Approximate values: calculated results with some random noise added.

Modelling bcc W(100) on a SiO2(001) [P41212] substrate (remark: this method failed a lab check: a barrier's change between two metals on one substrate) with approximate r²SCAN+rVV10 with HSE06 band edges, one finds that the electron barrier height is about 2.53 eV.
According to approximate r²SCAN with HSE06 band edges, the electron barrier height for a Ti5Ge3 contact on 4H-SiC(0001) (remark: this method failed its lab check) equals about 0.78 eV.
Evaluating the electron barrier height for δ-NbN(100) on a Bi12GeO20(100) substrate (remark: this method failed a lab check: a barrier's change between two metals on one substrate) with approximate r²SCAN+rVV10 with HSE06 band edges gives 1.1 eV.
The table lists the approximate r²SCAN+rVV10 with HSE06 band edges electron barrier height for NiB(010) on a Na2Te(110) substrate (remark: this method failed a lab check: a barrier's change between two metals on one substrate) as about 0.56 eV.
